# Values estimated by a neural network (not simulated directly)

Ba35As21Se44 glass
functional: ML-r²SCAN with HSE06's shift
remark: a learned potential made the glass; this method failed a lab check
predicted Tauc band gap: 2.11 eV